Surrogate-model predictions

At the ML-predicted r2SCAN+rVV10 level, Mo2B(101) (I4/mcm) covered by ZrNi3(0001) (P63/mmc) shows a work of separation of 4.47 J/m².
According to ML-predicted r2SCAN+rVV10, P63/mmc Ru(10-10) on F-43m InAs(110) (remark: this method failed a lab check: work of separation) has a work of separation of 2.59 J/m².
At the ML-predicted r2SCAN+rVV10 level, BaZrO3(100) (Pm-3m) covered by Y2C3(100) (I-43d) (remark: this method failed a lab check: work of separation) shows a work of separation of 1.74 J/m².
At the ML-predicted r2SCAN+rVV10 level, K2PdCl6(111) (Fm-3m) covered by La2O2S(0001) (P-3m1) shows a work of separation of 0.67 J/m².
At the ML-predicted r2SCAN+rVV10 level, HoHg(111) (Pm-3m) covered by Nb5N6(0001) (P63/mcm) shows a work of separation of 3.34 J/m².
At the ML-predicted r2SCAN+rVV10 level, YNbO4(010) (C2/c) covered by PrN(100) (Fm-3m) shows a work of separation of 1.11 J/m².
According to ML-predicted r2SCAN+rVV10, the Ca(111)/Ni2Si(100) interface (remark: this method has passed no lab check, and failed one on pairs that react) has a work of separation of 2.65 J/m².
According to ML-predicted r2SCAN+rVV10, P-3m1 Sb2Te(0001) on P63/mmc TaS2(0001) has a work of separation of 0.43 J/m².
At the ML-predicted r2SCAN+rVV10 level, Pm-3m Sc3InN(100) on P4/mbm Nb3Si2(100) shows a work of separation of 3.09 J/m².
According to ML-predicted r2SCAN+rVV10, Pm-3n Mo3Si(100) on Pm-3n V3Si(100) has a work of separation of 5.26 J/m².
According to ML-predicted r2SCAN+rVV10, P-4m2 CdZnTe2(112) [zincblende (110)] on R-3m RbNdS2(10-14) has a work of separation of 0.39 J/m².
At the ML-predicted r2SCAN+rVV10 level, IrGe(011) (Pnma) covered by Y2BiO2(101) (I4/mmm) shows a work of separation of 1.51 J/m².